In place of calculations or measurements, all entries below give a machine-learned model's estimate of what the named method would yield. Some random noise has been added.

The ML-HSE result for the trap binding energy (last interstitial only, all species neutral, positive if trapped) of the complex formed when the B_i defect joins a monovacancy with two N substituted in its first shell in diamond-cubic Ge (Fd-3m) is 3.91 eV.
For a single Se3AlV defect in diamond cubic Si (Fd-3m), the total binding energy (fully separated minus clustered, neutral charge states throughout) at the ML-HSE level of theory is 8.9 eV.
For a system consisting of a complex of one vacancy and two P and two B on adjoining lattice sites in diamond-cubic Ge (Fd-3m), the ML-HSE total binding energy (neutral cluster relative to all its separate neutral parts, positive if bound) is 3.1 eV.
For Cd on Si's site next to Ga on Ge's site in zinc-blende SiGe (F-43m, an ordered alloy), the ML-HSE association energy (positive = bound) for neutral defects is about 0.7 eV.
Density functional theory with ML-HSE puts the attachment energy (one extra neutral interstitial joining a neutral cluster, positive if bound) for diamond-cubic Ge (Fd-3m) containing the Hf_i defect attached to the vacancy-dopant cluster ZnV at 3.13 eV.
When the dopant-decorated vacancy Ga2V in diamond cubic Si (Fd-3m) after capturing an interstitial Zr atom (remark: all defects neutral) is treated with ML-HSE, the stepwise interstitial binding energy is about 2.2 eV.
If you need the total binding energy (energy released on assembling the neutral cluster from isolated neutral defects) for the vacancy-dopant cluster B2BiV in diamond cubic elemental silicon, ML-HSE gives 3.2 eV.
The ML-HSE result for the binding energy (positive if they attract) (between neutral defects) of a pair made of Al on a lattice site and a Zr interstitial defect (Al_Si–Zr_i) in silicon (Si) is about 2.0 eV.
We report the ML-HSE complex binding energy (positive means attraction) for neutral pair from neutral constituents for a pair made of an In atom occupying a Ge lattice site and a Mn atom occupying a Ge lattice site in zinc-blende SiGe (ordered alloy structure) as 0.84 eV.
The ML-HSE functional places the attachment energy (one extra neutral interstitial joining a neutral cluster, positive if bound) for the defect in diamond cubic silicon (Fd-3m, no. 227) made by adding the Cl interstitial to the vacancy-dopant cluster C4V at 3.2 eV.
What does ML-HSE give for the cumulative binding energy of the InC3V complex in diamond cubic silicon (Fd-3m) (remark: all defects neutral)? 2.5 eV.
The predicted total complex binding energy (summed formation energies of the neutral constituents minus that of the neutral cluster) for the vacancy-dopant cluster C3SnV in Ge, using ML-HSE, is 0.76 eV.
For a system consisting of the Co–Mo complex (Co_i–Mo_Ge) in α-Ge, the ML-HSE binding energy E_b for neutral defects (> 0 is attractive) is 1.4 eV.
